Estimates for ideal, clean interfaces

Q: What does estimated r2SCAN+rVV10 give for Ag2F(10-10)/Tm2O2S(01-11) (remark: this method failed a lab check: work of separation)?
A: The separation work is 1 J/m².